Estimates, from a fitted model

# ML-estimated unit-cell parameter a [Å]; ML-estimated atomic volume [Å³]
Bi2Se2.8S0.2 (space group R-3m) 4.142, 28
LaCu1.9Au0.1Si2 (space group I4/mmm) 4.178, 17.1
Y3Si4Ir4 (space group I-43m) 9.38, 17.3
Fe2.25Zn0.92Sn0.75Bi0.08 (space group P63/mmc) 6.212, 14.7
LaNbGe (space group P4/nmm) 4.236, 23
MgB1.52C0.48 (space group P6/mmm) 3.267, 9.5
Zn0.5Mg0.5As4 (space group P41212) 6.92, 23
LuMn3Au2 (space group P6/mmm) 5.628, 17.6